Approximate values from a learned model for materials that may not exist.

I4/mcm Co2B (110)/Fm-3m PbS (100) interface; ML-r2SCAN+rVV10 (remark: this method failed a lab check); interfacial work of separation: 2.10 J/m²